Approximate values: calculated results with some random noise added.

In this work, the substitutional impurity energy in the bulk of the silicon, referenced to the principal interfacial site for an interfacial Pb_Ge or Pb_Si defect in the Si<sub>0.75</sub>Ge<sub>0.25</sub>/Si(001) heterostructure (impurity sheet density 1.69×10¹⁴ cm⁻²) (remark: the alloy is an ordered stand-in) at the approximate r2SCAN level is about 0.02 eV.
For interstitial nitrogen diffusion in rutile TiO<sub>2</sub> (P4<sub>2</sub>/mnm, q=+3), the 3D migration barrier expected from approximate r2SCAN is 1.1 eV.
Based on approximate r2SCAN+rVV10 with HSE06 band edges, the Schottky barrier Φ<sub>n</sub> for MgO(100) with a Pt(100) overlayer (remark: this method failed a lab check: a barrier's change between two metals on one substrate) is estimated at about 4.32 eV.
In approximate r2SCAN+rVV10 with HSE06 band edges, the valence band discontinuity ΔE<sub>v</sub> (positive if higher in WTeS) associated with a SnS<sub>2</sub>/WTeS heterobilayer (remark: this method failed a lab check: barrier for holes) is 1.0 eV.
Applied to the In<sub>0.3125</sub>Al<sub>0.6875</sub>As<sub>0.25</sub>Sb<sub>0.75</sub>/AlSb heterojunction, coherently strained to (001)-oriented AlSb, approximate HSE06+SOC gives the conduction band discontinuity ΔE<sub>c</sub> (positive if higher in AlSb) as 0.09 eV.
What does approximate PBE0 give for the pair binding energy for (Mg<sub>Al</sub>–H<sub>i</sub>)<sup>+1</sup> formed from Mg<sub>Al</sub><sup>0</sup> + H<sub>i</sub><sup>+1</sup> (> 0 is attractive) of a pair made of the hydrogen interstitial and aluminum-site magnesium in θ-Al<sub>2</sub>O<sub>3</sub> (C2/m)? about 0.61 eV.
System: Al on Si's site next to Al on Si's site in HfSiO4 (I41/amd); functional: approximate HSE06; E(-2/0) - E<sub>VBM</sub>: about 1.3 eV.
With exchange and correlation described by approximate HSE06+SOC, the valence band discontinuity ΔE<sub>v</sub> (positive if higher in In<sub>0.0625</sub>Ga<sub>0.9375</sub>As<sub>0.75</sub>P<sub>0.25</sub>) for the In<sub>0.0625</sub>Ga<sub>0.9375</sub>As<sub>0.75</sub>P<sub>0.25</sub>/GaAsP (P content 6.25%) heterojunction, coherently strained to (001)-oriented GaAs is 0.0 eV.
Based on approximate r2SCAN, the change in the band offsets of GaAs relative to Ge for the GaAs/Ge(001) heterojunction with Se replacing an interfacial Ge atom (impurity sheet density 1.55×10¹⁴ cm⁻²) is estimated at about 0.38 eV.
The impurity segregation energy from the bulk obtained with approximate r2SCAN (Ansatz, unrelaxed, k points: 2) for C in a void of the film (site 3, with 1 Ti and 3 Si as neighbours) at a contact of amorphous Ti0.50Si0.50 on Si, sample 1 is about -0.3 eV.
We report the approximate r2SCAN E(Si site, 3rd atomic layer of Si) − E(main interface site) for a substitutional Bi impurity (Ge or Si site) at the Ge-on-Si(001) interface (impurity sheet density 1.69×10¹⁴ cm⁻²) as 0.03 eV.
In the case of the Sb<sub>2</sub>Se<sub>3</sub>(100)/Nb<sub>2</sub>Se<sub>9</sub>(001) interface, the interfacial work of separation from approximate r2SCAN+rVV10 is 0.47 J/m².
Question: For a Σ3(112) grain boundary in Cu with O in hole 1 and O in hole 2 and O for its tight atom, what is the GB segregation energy E<sub>seg</sub> per defect in approximate r2SCAN (VASP, on a learned potential's structure, cutoff ev: 450, mesh ang: 32)? Answer: about -1.20 eV.
The approximate HSE06 result for the pair binding energy for neutral defects (> 0 is attractive) of a pair made of the fluorine interstitial and silicon-site aluminum in alpha-quartz SiO<sub>2</sub> (P3<sub>2</sub>21) (remark: Al_Si–F_i(0) can rearrange into a lower defect; Al_Si–F_i can rearrange into a lower defect; F_i can rearrange into a lower defect) is about 1.92 eV.
